{"compound": "N2TeS2", "space_group": "No. 12", "system": "sulfur-site arsenic", "method": "an ML model of the study of a defect (r2SCAN, against HSE06's band edges, with one trapped carrier's self-interaction removed)", "remark": "further charges may be stable", "formation energy of the defect with the Fermi level at mid-gap, under growth conditions that favour it [eV]": 0.90}
{"compound": "GaIn2N3", "space_group": "No. 9", "system": "In_Ga + Ga_In antisite pair, charge: 0", "method": "ML-r2SCAN", "close anti-site pair energy [eV]": -0.12}
{"compound": "(10-1) Ti4NbC4 surface", "space_group": "No. 12", "method": "ML-r2SCAN", "surface formation energy [J/m2]": 2.04}
{"compound": "In11Nb3O24", "space_group": "No. 115", "method": "ML-r2SCAN", "estimated VBM–CBM gap [eV]": 2.18}
{"compound": "LaScO3/La0.5Y0.5Al0.5Lu0.5O3 on SrPtO3(001)", "method": "an ML model of a dielectric-dependent hybrid with spin–orbit coupling", "remark": "this method failed a lab check", "VBO (LaScO3 − La0.5Y0.5Al0.5Lu0.5O3) [eV]": -0.12}
{"compound": "GaNb3O9", "space_group": "No. 26", "system": "copper in an interstitial position", "method": "an ML model of the study of a defect (r2SCAN, against HSE06's band edges)", "remark": "further charges may be stable", "formation energy of the defect with the Fermi level at mid-gap, under growth conditions that favour it [eV]": -0.82}
{"compound": "Cs5Ca", "space_group": "Cmmm", "system": "Cs and Ca on each other's sites, charge: 0", "method": "ML-r2SCAN", "close anti-site pair energy [eV]": -0.10}
{"compound": "LaC2 on GaAs(110)", "method": "ML-r2SCAN with HSE06 band edges", "remark": "this method failed a lab check", "Schottky barrier height for electrons [eV]": 0.48}
{"compound": "K3NbSe4", "space_group": "No. 62", "system": "potassium-site barium", "method": "ML-r2SCAN+rVV10 with HSE06 band edges", "remark": "further charges may be stable", "transition level ε(+/0) measured from the VBM [eV]": 2.09}
{"compound": "melt-quenched amorphous Sb57Se30S13", "method": "ML-r2SCAN with HSE06's shift", "remark": "a learned potential made the glass; this method failed a lab check", "estimated optical band gap (Tauc) [eV]": 0.64}
{"compound": "beryllium sulphide (BeS)", "space_group": "No. 216", "system": "beryllium-site gallium, defect formation energy minimized over growth conditions", "method": "ML-r2SCAN with HSE06 band edges", "remark": "further charges may be stable", "ΔHf (EF = E_VBM + Eg/2) [eV]": 0.40}
{"compound": "Ti2CCl2 contact to monolayer SnS2", "method": "ML-r2SCAN+rVV10 with HSE06 band edges", "remark": "this method failed a lab check", "Schottky barrier height for electrons [eV]": 0.25}